Rough figures, taken from calculations and perturbed at random.

Question: For the As_Si–C_Si complex in diamond cubic silicon (Fd-3m, No. 227), what is the lowest calculated energy vs. the NN pair (charge +1, separation 4.52 Å) in approximate r2SCAN? Answer: -0.67 eV.
The entry for Hf on Al's site next to N on O's site in rhombohedral LaAlO3 (R-3c) records the approximate r2SCAN lowest calculated energy vs. the NN pair (charge 0, separation 4.34 Å) as 0.30 eV.
In approximate r2SCAN, the lowest calculated energy vs. the NN pair (charge -1, separation 4.71 Å) associated with the In_Ge–Sn_Ge complex in diamond-cubic germanium (Fd-3m, No. 227) is about -0.10 eV.
System: the Li_Al–Y_Al complex in wurtzite aluminum nitride (P63mc, No. 186); functional: approximate r2SCAN; lowest calculated energy vs. the NN pair (charge -2, separation 4.37 Å): 0.00 eV.
With exchange and correlation described by approximate r2SCAN, the lowest calculated energy vs. the NN pair (charge -1, separation 3.89 Å) for the B_Si–C_Si complex in beta-silicon nitride is about -0.11 eV.
System: F on O's site next to Zr on Y's site in cubic Y2O3 (Ia-3); functional: approximate r2SCAN; lowest calculated energy vs. the NN pair (charge +2, separation 4.49 Å): -0.34 eV.
Result for N on O's site next to Si on Ge's site in α-quartz GeO2 (P3121), approximate r2SCAN level, lowest calculated energy vs. the NN pair (charge -1, separation 3.63 Å): about -0.62 eV.
With exchange and correlation described by approximate r2SCAN, the lowest calculated energy vs. the NN pair (charge -2, separation 4.56 Å) for the Ag_Zn–Li_Zn complex in wurtzite zinc(II) oxide (P63mc, No. 186) is about -0.33 eV.
For the C_O–Zr_Hf complex in monoclinic hafnia (P21/c, No. 14), we find the approximate r2SCAN lowest calculated energy vs. the NN pair (charge -2, separation 4.36 Å) to be 0.03 eV.
Entry for the Al_Zn–N_O complex in IGZO (P2/m, No. 10, ordered alloy): approximate r2SCAN lowest calculated energy vs. the NN pair (charge 0, separation 3.79 Å) = about 0.40 eV.
Checked the approximate r2SCAN lowest calculated energy vs. the NN pair (charge 0, separation 3.92 Å) for the Sr_Hf–Vac_O complex in m-hafnia and got 1.26 eV.
The approximate r2SCAN result for the lowest calculated energy vs. the NN pair (charge -2, separation 2.95 Å) of Ge on C's site next to Mg on C's site in C (Fd-3m) is about -1.84 eV.
The approximate r2SCAN data give the lowest calculated energy vs. the NN pair (charge 0, separation 4.44 Å) for the F_S–N_S complex in 2H-molybdenum disulphide (P63/mmc, No. 194) as 0.4 eV.
For the N_O–Ti_In complex in bixbyite indium(III) oxide (Ia-3, No. 206), we find the approximate r2SCAN lowest calculated energy vs. the NN pair (charge 0, separation 3.83 Å) to be 0.1 eV.
According to approximate r2SCAN, the lowest calculated energy vs. the NN pair (charge -2, separation 5.36 Å) for the Ca_La–Ca_La complex in rhombohedral perovskite LAO equals -0.01 eV.
For the lowest calculated energy vs. the NN pair (charge 0, separation 4.8 Å) for N on O's site next to Si on Sc's site in cubic Sc2O3 (Ia-3), the approximate r2SCAN value is about 0.60 eV.
The approximate r2SCAN lowest calculated energy vs. the NN pair (charge +3, separation 3.95 Å) for the F_O–Vac_O complex in monoclinic hafnia (P21/c, No. 14) is about 0.0 eV.
